{"compound": "BaSrAg₂Sb₂(011̄2)", "space_group": "P3̄m1, trigonal", "method": "ML-r2SCAN+rVV10", "E_vac − EF [eV]": 3.33}
{"compound": "Tm₂Co₃Ag(101̄0)", "space_group": "P6₃/mmc, hexagonal", "method": "an ML model of the study of adsorption in HSE06+D4 (starting from r2SCAN's structures)", "N* adsorption energy ΔE_ads (hybrid DFT, HSE06+D4) [eV]": -2.26}
{"compound": "HgBeSiO4", "space_group": "I-4", "method": "ML-r2SCAN", "G-modulus [GPa]": 53}
{"compound": "Sc₅Ir₃(101̄2)", "space_group": "P6₃/mcm, hexagonal", "method": "ML-r2SCAN", "E_vac − EF [eV]": 3.44}
{"compound": "V₄Bi₃O₁₀(110)", "space_group": "I4/mmm, tetragonal", "method": "ML-r2SCAN", "E_vac − EF [eV]": 3.83}
{"compound": "Y₇Sc₄ReN₁₂", "space_group": "P3m1, trigonal", "method": "ML-r2SCAN", "estimated band gap [eV]": 0.00}
{"compound": "amorphous B74Sn26 oxynitride with 48% N", "method": "ML-r2SCAN with HSE06's shift", "remark": "a learned potential made the glass; this method failed a lab check", "estimated optical band gap (Tauc) [eV]": 3.47}
{"compound": "Zn₃CdAg₄As₄O₁₆", "space_group": "P2₁/c, monoclinic", "method": "ML-r2SCAN", "estimated band gap [eV]": 1.31}
{"compound": "YOF(0001)/Fe(110) interface", "method": "ML-r2SCAN+rVV10 with HSE06 band edges", "n-type SBH [eV]": 2.73}
{"compound": "GaSeF(001)", "space_group": "Pnnm, orthorhombic", "method": "ML-r2SCAN+rVV10", "surface energy σ [J/m²]": 0.27}
{"compound": "ScTiPd2", "space_group": "Fm-3m", "method": "ML-r2SCAN", "incompressibility [GPa]": 137}
{"compound": "K on top of GaN(101̄0)", "method": "ML-r2SCAN", "specific interface energy γi [J/m²]": 1.45}